ML-r²SCAN+rVV10 predicts that the orthorhombic YSi(010)/cubic TaN(100) interface (remark: this method failed a lab check) has an interfacial work of separation of 1.75 J m⁻².
ML-r²SCAN+rVV10 predicts that the orthorhombic Pb3O4(100)/monoclinic SrBi2O4(100) interface (remark: this method failed a lab check) has an interfacial work of separation of 0.36 J m⁻².
ML-r²SCAN+rVV10 predicts that the orthorhombic SrHfO3(010)/hexagonal NbN(10-11) interface (remark: this method failed a lab check) has an interfacial work of separation of 2.95 J m⁻².
ML-r²SCAN+rVV10 predicts that the tetragonal Si3Ge(112) [diamond structure (110)]/hexagonal GaN(10-10) interface (remark: this method failed a lab check) has an interfacial work of separation of 2.44 J m⁻².